Calculated results with some random noise added

Within approximate HSE, interstitial Hf diffusion in corundum aluminum oxide (+4 charge state) (remark: 1 of the search's elastic bands or relaxations gave no result, which could hide a lower path) is found to have a migration barrier (in all three dimensions) of 4.3 eV.
Within approximate HSE, B on Al's site next to C on N's site in wurtzite AlN [P63mc] is found to have a binding energy (positive if they attract) (B_Al(+1) + C_N(+1) → B_Al–C_N(+2)) of 1.85 eV.
N at the O position paired with Lu at the Hf position in monoclinic hafnia was studied in approximate HSE (remark: the host may rearrange around Lu_Hf–N_O(+4); the host may rearrange around Lu_Hf–N_O(+3)), where its transition level above valence band (+4/+3) equals 1.59 eV.
Within approximate HSE, Al on Si's site next to Ti on Si's site in 4H-SiC [P63mc] is found to have a binding energy (positive if they attract) (Al_Si(-1) + Ti_Si(0) → Al_Si–Ti_Si(-1)) of 0.45 eV.
Within approximate HSE, a native O interstitial paired with a H interstitial in beta-gallium(III) oxide [C2/m] is found to have a binding energy (positive if they attract) (Fermi level at the host's own trapped hole's level) of 0.04 eV.
Within approximate r²SCAN, diffusion of Be-site Cd via Be vacancies in wurtzite beryllium oxide (-2 charge state) is found to have a migration barrier (within the (0 0 1) plane) of 1.75 eV.
Within approximate r²SCAN, interstitial In diffusion in rhombohedral LAO (+1 charge state) (remark: r2SCAN's barrier changed by -0.31 eV from the smaller supercell to the larger, so it may not be converged in the cell's size) is found to have a migration barrier (within the (0 0 1) plane) of 0.94 eV.
An As vacancy defect paired with N at the As position in zinc-blende gallium arsenide was studied in approximate HSE (remark: N_As–v_As can rearrange into a lower defect; v_As can rearrange into a lower defect), where its binding energy (positive if they attract) (N_As(0) + v_As(+1) → N_As–v_As(+1)) equals -0.17 eV.
A substitutional Ga atom paired with a substitutional Au atom in diamond cubic silicon was studied in approximate HSE, where its binding energy (positive if they attract) (Au_Si(0) + Ga_Si(-1) → Au_Si–Ga_Si(-1)) equals 0.82 eV.
Within approximate HSE, B at the Mg position paired with Al at the Mg position in cubic MgO (magnesium oxide) [Fm-3m] (remark: Al_Mg–B_Mg can rearrange into a lower defect) is found to have a binding energy (positive if they attract) (between neutral defects) of 1.49 eV.
N at the O position paired with Mg at the Cu position in cuprite copper(I) oxide was studied in approximate HSE (remark: Mg_Cu–N_O(0) has rearranged away from the named sites), where its binding energy (positive if they attract) (Fermi level at mid-gap) equals 0.88 eV.
Within approximate HSE, a native Ga interstitial paired with In at the Ga position in wurtzite gallium nitride [P63mc] is found to have a binding energy (positive if they attract) (between neutral defects) of 0.64 eV.